Estimates, from a fitted model

# ML-estimated longitudinal sound velocity [m/s]; ML-estimated thermal conductivity [W/(m K)]; ML-estimated maximum zone-centre phonon frequency [cm⁻¹]
BiCu3Se4: 3548, 4.34, 207
Si0.95Au0.05 (Fm-3m): 7124, 26.8, 477
Ti0.61Nb0.39N: 9023, 46.9, 579
Ta2AlSi: 5384, 26.0, 469
Yb2BPt2: 3559, 11.5, 462
MoC: 8741, 130, 591
ZrNbW (Im-3m): 4705, 28.1, 268
Mg2Si0.79Sn0.16Ge0.04Sb0.01: 6925, 3.60, 288
Ca2TmBr7: 2828, 0.84, 235
Na0.7Ag0.3F: 4565, 2.51, 322
BaTl3HICl3: 2301, 0.344, 809
NdNi4P12: 7091, 7.9, 465
SiCr2: 7215, 9.5, 454
Li2Mg3S4: 6496, 3.94, 412
Ba0.42Ni4Sb10.91Si1.09 (Im-3): 4312, 11.7, 280
SrP3Br17: 2135, 0.58, 433